{"formula": "W(110) on Sr-ended SrHfO3(101) (orthorhombic perovskite structure)", "xc": "ML-r²SCAN+rVV10 with HSE06 band edges", "Schottky barrier to the conduction band [eV]": 1.63}
{"formula": "Ta (110) in contact with CuAlO2 (01−12) (delafossite structure)", "xc": "ML-r²SCAN+rVV10 with HSE06 band edges", "Schottky barrier to the conduction band [eV]": 1.77}
{"formula": "Au (111) in contact with MgF2 (101) (rutile structure)", "xc": "ML-r²SCAN+rVV10 with HSE06 band edges", "Schottky barrier to the conduction band [eV]": 3.98}
{"formula": "Nb (110) in contact with SnO2 (101) (rutile structure)", "xc": "ML-r²SCAN+rVV10 with HSE06 band edges", "Schottky barrier to the conduction band [eV]": -0.33}
{"formula": "Cu(111) on TiO2(101) (rutile structure)", "xc": "ML-r²SCAN+rVV10 with HSE06 band edges", "Schottky barrier to the conduction band [eV]": 0.42}
{"formula": "TiN (001) in contact with CaZrO3 (001) (orthorhombic perovskite structure)", "xc": "ML-r²SCAN+rVV10 with HSE06 band edges", "Schottky barrier to the conduction band [eV]": 1.17}
{"formula": "Pd (001) in contact with Hf-terminated SrHfO3 (010) (orthorhombic perovskite structure)", "xc": "ML-r²SCAN+rVV10 with HSE06 band edges", "Schottky barrier to the conduction band [eV]": 3.15}
{"formula": "Tl(0001) on KCl(001) (rock salt structure)", "xc": "ML-r²SCAN+rVV10 with HSE06 band edges", "Schottky barrier to the conduction band [eV]": 2.54}